Estimates, from a fitted model

Columns: ML-estimated static dielectric constant ε(0); ML-estimated highest optical phonon frequency [cm-1]; ML-estimated enthalpy of formation [eV/atom]; ML-estimated melting point [K]; ML-estimated Debye temperature θ_D [K]
C2S2NCl = 4.42 2054 0.23 369 190
PdBr4 = 6.5 280 -0.26 423 130
Ba0.37Sr0.63TiO3 [Pm-3m, #221] = 566 628 -3.4 2139 500
Hf3MnO8 [Pbcn, #60] = 21.3 779 -3.3 2155 450
CsHf1.4W0.6O6 = 16.3 934 -3.0 1886 320
Pb0.71Ge0.29Se = 179 86.7 -0.44 1089 170
Sr3Tl2O6 = 18.3 550 -2.1 1645 300
ZrCl2C2O6 = 8.0 1698 -1.9 782 310
Al0.74Sc0.26N = 13.6 787 -1.7 2317 800
Zn0.13Hg0.87Se = 21.6 204 -0.29 1046 150
Cs2BeV4O12 = 10.1 1102 -2.5 1154 320
PbTe0.66Sn0.34O3 = 35.3 729 -1.3 1166 230
Ba1.92Sr0.08HoNbCe0.018O6.036 = 39.9 808 -3.4 2652 430
Mn(ClO3)2 = 5.7 1129 -0.40 396 240
Ho0.98Ca0.018Ba2Y0.02NbO6.036 [Fm-3m, #225] = 40.9 808 -3.4 2690 440
RbSm2ScP4O15 = 9.0 1171 -3.2 1614 450